Estimated by a model fitted to DFT

Q: What does estimated r2SCAN+rVV10 give for Fm-3m SrS(100) on R-3m Sb2Te3(0001)?
A: The work of separation is 0.33 J/m^2.

Task: estimate the estimated r2SCAN+rVV10 result for cubic SrS(100) on cubic Na₂Te(111).
Answer: work of separation 0.51 J/m^2